Rh$_{3}$Te$_{2}$/Si(100) interface, with Mo segregated at the interface
functional: ML-r²SCAN
interface energy: -0.4 J/m²

ZrGa$_{2}$/AlN(000$\bar{1}$) interface
functional: ML-r²SCAN
interface energy: 2.1 J/m²

Mo$_{3}$Si/Ge(100) interface
functional: ML-r²SCAN
interface energy: 1.5 J/m²

TaPt2 on CdS(10-10)
functional: ML-r²SCAN
interface energy: 1.3 J/m²

Bi/ZnSe(001) interface
functional: ML-r²SCAN
interface energy: 0.6 J/m²

CaSi on Ga2AsP(001)
functional: ML-r²SCAN
interface energy: -0.4 J/m²

Pd/ZnO(0001) interface
functional: ML-r²SCAN
interface energy: 1.3 J/m²

Rh/AlN(000$\bar{1}$) interface
functional: ML-r²SCAN
interface energy: 2.3 J/m²